CsSnH₃ (#221) by ML-DD-r2SCANH with spin-orbit coupling → estimated band gap 1.62 eV
LuY15Zr16O56 (R-3m) by ML-r2SCAN → formation energy -3.79 eV per atom
Zr₃Se(110) surface (#86) by an ML model of the study of adsorption in HSE06+D4 (starting from r2SCAN+rVV10's structures) → adsorption energy of CO by HSE06+D4 -2.84 eV
double-layer Ta₂AgF₁₂ by ML-r2SCAN+rVV10 (remark: this method failed a lab check) → work of separation 0.259 J/m²